Formula  Theory  Interface energy [J/m²]
Si (110) contacted by Er5Si3, with O segregation  ML-r²SCAN  -1.12
InAlP2 (001) contacted by MoSi2  ML-r²SCAN  1.81
In2AsP (001) contacted by ZrVSi  ML-r²SCAN  -0.27
AlN (10-10) contacted by ZrAl3  ML-r²SCAN  2.12
RhSi on InP(001)  ML-r²SCAN  1.17
InAs (100) contacted by PdIn  ML-r²SCAN  0.82
Ti2Cu3 on CdSe(10-10)  ML-r²SCAN  -0.27
Ti5Si3 on Ga2AsP(110)  ML-r²SCAN  0.58
AlSb (110) contacted by TiCr2  ML-r²SCAN  0.69
GaN (0001) contacted by Ca3Au  ML-r²SCAN  0.73
AlP (001) contacted by TiPt3  ML-r²SCAN  0.55
4H-SiC (000-1) contacted by Y5Ge3  ML-r²SCAN  1.56
ZrPd3 on BAs(001)  ML-r²SCAN  1.13
ZnTe (110) contacted by Ti2Pd3  ML-r²SCAN  0.53
HfB2 on InAlP2(001)  ML-r²SCAN  1.52
SiGe (110) contacted by ZrAs  ML-r²SCAN  1.00
Si (111) contacted by ZrRuSi, with Zn segregation  ML-r²SCAN  0.84
AlGaN2 (000-1) contacted by BaGe  ML-r²SCAN  1.46
CdS (000-1) contacted by LaZn5  ML-r²SCAN  -0.90
α-Ga2O3 (0001) contacted by Mo2B  ML-r²SCAN  1.42
Ti2Pd on Ga2AsSb(001)  ML-r²SCAN  0.19
Be5Au on CdS(10-10)  ML-r²SCAN  0.18
NbIr on AlGaN2(0001)  ML-r²SCAN  1.07
6H-SiC (000-1) contacted by Mn5Ge3  ML-r²SCAN  3.21
InGaAs2 (110) contacted by Au2Pb  ML-r²SCAN  0.41
Ge (100) contacted by ScB12  ML-r²SCAN  1.52
CdZnTe2 (110) contacted by Ti2Pd  ML-r²SCAN  0.57
LaPt2 on CdS(10-10)  ML-r²SCAN  -0.45
AlN (0001) contacted by Cr3Ga  ML-r²SCAN  2.73
Ga2AsSb (110) contacted by TiSb  ML-r²SCAN  0.63
CdSe (10-10) contacted by PtSi  ML-r²SCAN  0.84
diamond (100) contacted by TiPt8  ML-r²SCAN  3.90